Estimated by a model fitted to DFT

ML-r2SCAN+rVV10 predicts that cubic Nb3Pt(100) with a fcc Th(100) overlayer has a work of separation of 3.35 J m-2.
ML-r2SCAN+rVV10 predicts that Fm-3m TaC(100) on Fm-3m LaS(100) has a work of separation of 1.27 J m-2.
ML-r2SCAN+rVV10 gives chalcopyrite MgGeP2(101) with a hexagonal Be(0001) overlayer (remark: this method failed a lab check: work of separation) a work of separation of 1.21 J m-2.
ML-r2SCAN+rVV10 predicts that tetragonal BaWO4(001) with a Ruddlesden-Popper Ca3Ti2O7(100) overlayer has a work of separation of 1.15 J m-2.
ML-r2SCAN+rVV10 predicts that hexagonal Pt2Si3(0001) with a tetragonal Nb4O5(201) overlayer has a work of separation of 1.96 J m-2.
ML-r2SCAN+rVV10 gives hexagonal K3Sb(10-10) with a cubic Li2Se(111) overlayer a work of separation of 0.33 J m-2.
ML-r2SCAN+rVV10 predicts that rhombohedral KLuS2(0001) with a hexagonal InGaO3(10-10) overlayer has a work of separation of 0.54 J m-2.
ML-r2SCAN+rVV10 predicts that tetragonal BaTiO3(110) with an orthorhombic Pb3O4(100) overlayer has a work of separation of 1.16 J m-2.
ML-r2SCAN+rVV10 gives F-43m GaSb(110) on F-43m GaN(110) a work of separation of 1.31 J m-2.
ML-r2SCAN+rVV10 predicts that tetragonal CdAs2(110) with a rhombohedral Ni3S2(21-31) overlayer (remark: this method failed a lab check: work of separation) has a work of separation of 0.77 J m-2.
ML-r2SCAN+rVV10 gives Pm-3m MgAg(100) on R-3m RbPrSe2(10-11) (remark: this method failed a lab check: work of separation) a work of separation of 0.51 J m-2.
ML-r2SCAN+rVV10 gives orthorhombic Sb2Se3(100) with a L12 CuAu3(110) overlayer (remark: this method failed a lab check: work of separation) a work of separation of 0.97 J m-2.
ML-r2SCAN+rVV10 predicts that hexagonal NbB2(10-11) with a hexagonal Ti5Si3(10-10) overlayer has a work of separation of 4.17 J m-2.
ML-r2SCAN+rVV10 gives the MoB(110)/Ca(111) interface (remark: this method has passed no lab check, and failed one on pairs that react) a work of separation of 2.46 J m-2.
ML-r2SCAN+rVV10 predicts that tetragonal TiAl(101) with a hexagonal TaSi2(0001) overlayer has a work of separation of 4.45 J m-2.
ML-r2SCAN+rVV10 predicts that Fm-3m K2O(111) on F-43m AlAs(111)B has a work of separation of 1.68 J m-2.